{"compound": "I4/mcm Mo5Ge3(101) on P63/mmc MoS2(0001)", "method": "ML-r2SCAN+rVV10", "remark": "this method failed a lab check", "work of separation [J/m²]": 1.2}
{"compound": "P63/mmc InSe(0001) on Pnma PbBr2(001)", "method": "ML-r2SCAN+rVV10", "remark": "this method failed a lab check", "work of separation [J/m²]": 0.2}
{"compound": "P4/nmm LaOBr(001) on F-43m InP(110)", "method": "ML-r2SCAN+rVV10", "remark": "this method failed a lab check", "work of separation [J/m²]": 0.2}
{"compound": "C2/c Nb2O5(100) on I4/mmm Ba2SnO4(001)", "method": "ML-r2SCAN+rVV10", "remark": "this method failed a lab check", "work of separation [J/m²]": 1.3}
{"compound": "Fddd TiGe2(010) on Pnma TlAgTe(001)", "method": "ML-r2SCAN+rVV10", "remark": "this method failed a lab check", "work of separation [J/m²]": 1.0}
{"compound": "I4/mmm Ca2ZnN2(110) on P63/mmc WS2(0001)", "method": "ML-r2SCAN+rVV10", "remark": "this method failed a lab check", "work of separation [J/m²]": 0.5}
{"compound": "F-43m CdTe(110) on Pm-3m ScF3(100)", "method": "ML-r2SCAN+rVV10", "remark": "this method failed a lab check", "work of separation [J/m²]": 0.4}
{"compound": "Pbcn W2C(010) on P-31m Ta2N(10-10)", "method": "ML-r2SCAN+rVV10", "remark": "this method failed a lab check", "work of separation [J/m²]": 5.3}
{"compound": "P-3m1 SnS2(0001) on R3m BaTiO3(11-20)", "method": "ML-r2SCAN+rVV10", "remark": "this method failed a lab check", "work of separation [J/m²]": 0.3}
{"compound": "F-43m ZnTe(110) on R-3c Ba3W2O9(01-12)", "method": "ML-r2SCAN+rVV10", "remark": "this method failed a lab check", "work of separation [J/m²]": 0.4}
{"compound": "F-43m InSb(100) on R-3m SrCN2(01-12), lattice match 2", "method": "ML-r2SCAN+rVV10", "remark": "this method failed a lab check", "work of separation [J/m²]": 0.4}
{"compound": "I4/mcm Hf2Ge(101) on Pnma CoB(110)", "method": "ML-r2SCAN+rVV10", "remark": "this method failed a lab check", "work of separation [J/m²]": 4.4}